We used a machine-learned model to estimate what the named method would give for every value below; these are not calculations or measurements. Some random noise has been added.

The ML-r2SCAN+rVV10 number for the relaxed adhesion energy (work per area to split the interface, minimized over which surface keeps the impurity) of Mg(0001) on HfO2(-111) (baddeleyite structure) with B at a coverage of 1.20 ML between them (remark: this method failed a lab check: a work of adhesion's change between two substrates) is 1.2 J/m².
With ML-r2SCAN, the film-substrate work of separation (including relaxation, with the impurity remaining on the surface where it is more stable) for the TiAl(101)/polar orthorhombic hafnia-type HfO2(210) boundary decorated with 9.6 atoms/nm² of O (remark: not checked against measurements) is about 0.9 J/m².
In this work, the interfacial work of separation for In(101) on HfN(001) (rock salt structure) with 6.2 atoms/nm² of Cl trapped beneath the film (remark: this method has passed no lab check, and failed one on pairs that react) at the ML-r2SCAN+rVV10 level is 0.7 J/m².
In ML-r2SCAN, the relaxed work of separation associated with Ag(111) on Zr-ended CaZrO3(010) (orthorhombic perovskite structure) with Cl impurities at 1.1e15 cm⁻² trapped beneath the film (remark: not checked against measurements) is 0.54 J/m².
Using ML-r2SCAN+rVV10, we find that the work of adhesion (energy per area to part the interface into relaxed surfaces, leaving the impurity where the energy is lower) for the Pd(111)-on-PdCoO2(01-12) (delafossite structure) interface carrying C at 0.81 monolayer coverage (remark: this method has passed no lab check, and failed one on pairs that react) is about 2.0 J/m².
Result for the Ni(001)/Ta-ended TaN(0001) (ε-TaN structure) boundary decorated with 7.5e14 O atoms per square centimetre (remark: not checked against measurements), ML-r2SCAN level, film-substrate work of separation (including relaxation, with the impurity remaining on the surface where it is more stable): 2.1 J/m².
For the Rh(001)/monazite-type LaPO4(010) stack with an amount of C equivalent to 0.92 ML between the layers (remark: this method failed a lab check: a work of adhesion's change between two substrates), we find the ML-r2SCAN+rVV10 relaxed interfacial work of separation to be about 0.63 J/m2.
If ML-r2SCAN+rVV10 is used for a film of Re(0001) on tetragonal zirconia-type HfO2(101) with P at a coverage of 0.71 ML at the interface (remark: this method failed a lab check: a work of adhesion's change between two substrates), the resulting relaxed work of separation (impurity left on the energetically preferred surface) is about 1.0 J/m2.
Density functional theory with ML-r2SCAN puts the work of separation for the Y(0001)/rock salt-type HfC(001) boundary decorated with 11.2 atoms of Cl per square nanometre (remark: not checked against measurements) at 0.0 J/m².
With the ML-r2SCAN functional, the relaxed interfacial work of separation for Pt(111) on corundum-type Al2O3(0001) with Cl at a coverage of 0.62 ML trapped beneath the film (remark: not checked against measurements) works out to 0.30 J/m2.
For the interface between Pd(111) and SrSnO3(001) (orthorhombic perovskite structure) containing Al impurities at 1.3e15 cm⁻² (remark: not checked against measurements), the ML-r2SCAN interfacial work of separation (both surfaces relaxed, impurity retained by the one that binds it more strongly) is about 3.14 J/m2.
Method: ML-r2SCAN; property: relaxed work of adhesion; structure: Cr(110) on rock salt-type MgO(110) with a sheet density of 5.4e14 Ti atoms per cm² trapped beneath the film (remark: not checked against measurements); value: 3.1 J/m².
The value we adopt for the ML-r2SCAN relaxed separation work (lower of the values for leaving the impurity on the film or on the substrate) of a film of RuAl(110) on fluorite-type CaF2(110) with 9.6e14 C atoms per square centimetre at the interface (remark: not checked against measurements) is 0.2 J/m².
The ML-r2SCAN+rVV10 prediction for the relaxed separation energy per unit area of Pt(001)/rutile-type IrO2(100) with an amount of Ti equivalent to 3/4 ML between film and substrate (remark: this method has passed no lab check, and failed one on pairs that react) is 2.2 J/m2.
The ML-r2SCAN value of the relaxed separation work (lower of the values for leaving the impurity on the film or on the substrate) for an overlayer of In(101) on fluorite-type CeO2(111) with F at 0.44 monolayer coverage at the buried interface (remark: not checked against measurements) is 1.3 J/m2.
Using ML-r2SCAN+rVV10, we find that the work of separation (relaxed separated slabs minus the joined interface, per unit area, with the impurity on its preferred side) for Nb(110) deposited over F at an areal density of 13.7 nm^-2 on rock salt-type NaCl(110) (remark: this method failed a lab check: a work of adhesion's change between two substrates) is about 0.5 J/m2.
